Predictions of a model fitted to DFT (not simulated directly)

compound; space group; case; functional; remark; result
Sr4Li4CaP6; P21; (10-1) surface; ML-r²SCAN+rVV10; -; surface energy 0.86 J/m²
MgGeTe2; R-3m; -; ML-r²SCAN+rVV10; -; predicted band gap 0.49 eV
CaLaZn4; Imm2; -; ML-r²SCAN; -; predicted band gap 0.00 eV
La4Rh3–diamond(111) interface; -; -; ML-r²SCAN; -; interface energy 3.03 J/m²
ordered K0.5Li0.5HAsO3; Cmc21; -; ML-HSE; -; predicted band gap 5.77 eV
Er2Pt–InGaAs2(001) interface; -; -; ML-r²SCAN with HSE06 band edges; "this method failed a lab check; 4f levels left out"; electron barrier -0.37 eV
HfS2 monolayer in contact with ZrSiS; -; -; ML-r²SCAN+rVV10 with HSE06 band edges; this method failed a lab check; electron barrier 0.27 eV
stack with a mixed oxide of indium (75%) and tellurium (25%) between amorphous SiO2 and amorphous HfO2; -; -; ML-r²SCAN; "a learned potential made the glass; this method failed a lab check; the HfO2 is largely crystalline"; threshold shift -0.254 V
YAgGe2S6; C2/c; carriers: holes; ML-HSE06 with spin-orbit coupling where it matters, averaged at 300 K, over all directions; -; mean hole mass in HSE06 1.32 mₑ
Zr4Ti2In6Ag3; P-6; -; ML-r²SCAN; -; bulk modulus 100 GPa
La2O2S(0001)/Sr2In2O5(100) junction; -; -; ML-r²SCAN+rVV10 with HSE06 band edges; -; valence offset (film less substrate) -0.59 eV
Mg0.625Cd0.375Te/Mg0.75Cd0.25Te heterojunction grown on CdTe(001); -; -; ML-HSE06 + SOC; this method failed a lab check; electron barrier from the first layer into the second 0.12 eV
Ni3(AsO4)2; P21/c; Ni migration by the vacancy mechanism, charge: 2, path: the easiest; ML-r²SCAN+U on a learned potential's paths; -; migration barrier 1.45 eV
PbSnO3/SrTi0.5Hf0.5O3 heterojunction grown on SrTiO3(001); -; -; an ML model of a dielectric-dependent hybrid + SOC; this method failed a lab check; electron barrier from the first layer into the second 0.78 eV
a-Ni78Fe11W3P8 (at.%); -; -; ML-r²SCAN; "a learned potential made the glass; the modulus is about 15% above a fully relaxed glass's"; Young's modulus 129 GPa
La(001) on YF3(001) (β-YF3 type); -; -; ML-r²SCAN+rVV10 with HSE06 band edges; -; electron barrier 2.56 eV